- BaSi6N8 in Imm2: ML-r2SCAN, quasi-harmonic to first order mean linear thermal expansion coefficient at 300 K from r2SCAN 3.8 10⁻⁶/K
- RhSn11Si3SbO32 in C2/m: ML-r2SCAN estimated energy band gap 1.07 eV
- CdAs2 in I4122, Mo on As's site: ML-r2SCAN+rVV10 with HSE06 band edges (remark: further charges may be stable) (0/-1) CTL above the VBM 0.79 eV
- CdInAlO4 in Imma, migration of the cadmium vacancy, ion charge: 2, path: the easiest: ML-r2SCAN on a learned potential's paths barrier height for migration 0.58 eV
- Sr2ZnGe2S7 in C2/c, calculated at 300 K: ML-r2SCAN+rVV10 lattice thermal conductivity without isotope scattering 1.16 W/(m K)
- α-tantalum, dilute Sn solute: ML-r2SCAN solution enthalpy referenced to the pure solute element -0.36 eV
- I4/mmm La2O2Te(103) on Pnma Sb2S3(100): ML-r2SCAN+rVV10 with HSE06 band edges E_v(La2O2Te) - E_v(Sb2S3) 0.81 eV
- Zr5Cu3Bi9As3H in Cm: ML-PBEsol+SOC electron-phonon resistivity at 300 K 44.2 μΩ·cm
- Ag2BiCl5 in C2/c: ML-r2SCAN+rVV10 conduction-band effective mass 1.16 m_0
- Hf5Ge3 on InP(001): ML-r2SCAN energy per unit interface area -0.09 J/m^2
- Al2(CN2)3 in R-3c, magnesium substitutional on aluminum: ML-HSE06 (remark: further charges may be stable) (0/-1) CTL above the VBM 0.51 eV
- samarium oxide on InGaAs2: ML-r2SCAN with hybrid band edges (remark: a learned potential made the glass; this method failed a lab check; 4f levels left out) CBO (Sm2O3 relative to InGaAs2) 2.33 eV
- Li2Cu2O3 in Pnnm, O and Cu on each other's sites, charge: 0: ML-r2SCAN energy required to interchange two atoms on nearby lattice sites 4.26 eV
- a-Si–La–Ti–O–N (22.2 at.% Si, 15.8 at.% La, 1.6 at.% Ti, 38.7 at.% O and 21.7 at.% N): ML-r2SCAN (remark: a learned potential made the glass) formation energy per atom -2.57 eV/atom
- Y3Ga3Al2O12 in Ia-3d: ML-r2SCAN G-modulus 98 GPa
- antimony in R-3m, dilute Mn solute: ML-r2SCAN+rVV10 solution enthalpy referenced to the pure solute element 0.63 eV